ML-r2SCAN+rVV10 predicts that amorphous As71Zn22W7 oxide (remark: a learned potential made the glass) has a formation energy per atom of -1.6 eV per atom.
ML-r2SCAN+rVV10 gives amorphous Si48Y33B19 oxide (remark: a learned potential made the glass) a formation energy per atom of -3.2 eV per atom.
ML-r2SCAN+rVV10 predicts that non-crystalline gallium indium germanium zinc oxide (Ga0.33In0.27Ge0.22Zn0.18O1.52) (remark: a learned potential made the glass) has a formation energy per atom of -1.8 eV per atom.
ML-r²SCAN predicts that non-crystalline In3C2 (remark: a learned potential made the glass) has a formation energy per atom of 0.1 eV per atom.
ML-r2SCAN+rVV10 predicts that non-crystalline Ge-Sb (11 at.% Sb, balance Ge) (remark: a learned potential made the glass) has a formation energy per atom of 0.2 eV per atom.
ML-r2SCAN+rVV10 gives non-crystalline Si12.2Al10.5P9.4La2.8O59.2N5.9 (remark: a learned potential made the glass) a formation energy per atom of -2.8 eV per atom.
ML-r2SCAN+rVV10 gives non-crystalline Ge-Se-Te (37 at.% Se and 14 at.% Te, balance Ge) (remark: a learned potential made the glass) a formation energy per atom of -0.1 eV per atom.
ML-r²SCAN gives non-crystalline Fe-P-Si-B (31 at.% P, 18 at.% Si and 7 at.% B, balance Fe) (remark: a learned potential made the glass) a formation energy per atom of -0.1 eV per atom.